Formula; Method; Remark; Elastic modulus [GPa]
a-Al57Ta22B21; ML-r2SCAN; "a learned potential made the glass; the modulus is about 15% above a fully relaxed glass's"; 151
non-crystalline (La2O3)0.376(SrO)0.426(PbO)0.156(Sc2O3)0.043; ML-r²SCAN+rVV10; a learned potential made the glass; 61
a-Fe43Pt32B25; ML-r2SCAN; "a learned potential made the glass; the modulus is about 15% above a fully relaxed glass's"; 139
non-crystalline (B2O3)0.72(Bi2O3)0.15(Al2O3)0.13; ML-r²SCAN+rVV10; a learned potential made the glass; 42.4
amorphous Zr46Ta31La23 oxide; ML-r²SCAN+rVV10; a learned potential made the glass; 109
non-crystalline (In2O3)0.493(ZnO)0.403(WO3)0.104; ML-r²SCAN+rVV10; a learned potential made the glass; 100
a-Ni84Co6B10; ML-r2SCAN; "a learned potential made the glass; the modulus is about 15% above a fully relaxed glass's"; 128
non-crystalline (ZrO2)0.76(TiO2)0.24; ML-r²SCAN+rVV10; a learned potential made the glass; 138